Surrogate-model predictions

| Compound | Symmetry | System | Theory | Remark | Result |
|---|---|---|---|---|---|
| monoclinic ZrO2 | - | nearest-neighbour configuration of one W atom in place of a host Zr atom and N substituting for O | estimated HSE06 | - | energy released by the reaction N_O(-1) + W_Zr(+2) → N_O–W_Zr(+1) 1.28 eV |
| SiO2 | - | P_O-V_O pair with charge -1, α-quartz | estimated r2SCAN | - | migration enthalpy 4.78 eV |
| alpha-Al2O3 | - | Hf on Al's site next to P on Al's site | ML-estimated HSE06 | - | binding energy (positive if they attract) (between neutral defects) 2.21 eV |
| tungstenite (WS2) | P63/mmc | 1NN complex of one H atom in an interstitial position with an interstitial Ni atom | ML-estimated HSE06 | shallow levels aren't counted | E(+1/0) − E_VBM 0.67 eV |
| zinc-blende SiGe | - | complex of a Br_Si substitution and a phosphorus atom occupying a germanium site, an ordered alloy | estimated HSE06 | shallow levels aren't counted | 0/-1 level relative to the VBM 1.05 eV |
| 4H-SiC | - | first-neighbour pair formed by the O-on-Si substitution and the Sb-on-Si substitution | surrogate HSE06 | - | stabilization energy of the pair in O_Si(-2) + Sb_Si(+1) → O_Si–Sb_Si(-1) 1.71 eV |
| wurtzite GaN | - | Ca in place of one Ga atom paired with interstitial N | ML-predicted HSE06 | - | binding energy (positive if they attract) (Ca_Ga(0) + N_i(+1) → Ca_Ga–N_i(+1)) 1.38 eV |
| HfO2 | Pca21 | Ca_Hf-Cr_i pair | estimated HSE06 | - | binding energy with the Fermi level at the host's own trapped hole's level 0.56 eV |
| zinc-blende InP | - | single H interstitial paired with Mn substituting for In at nearest-neighbour distance | ML-HSE06 | shallow levels aren't counted | ε(+1/0) above the valence band maximum 0.17 eV |
| hexagonal lanthanum sesquioxide | P-3m1 | Mo dopant on a La site next to vanadium in an interstitial position | estimated HSE06 | shallow levels aren't counted | (+2/+1) defect level above the top of the valence band 3.58 eV |
| Au | - | substitutional As on the Au sublattice diffusing with a Au vacancy, fcc | ML-estimated r2SCAN | - | energy barrier for diffusion (excluding formation) 0.33 eV |
| zinc-blende ZnSe | - | complex of Al substituting for Zn and Sn in place of one Zn atom | ML-predicted HSE06 | shallow levels aren't counted | transition level for +3/+1 relative to the VBM 1.22 eV |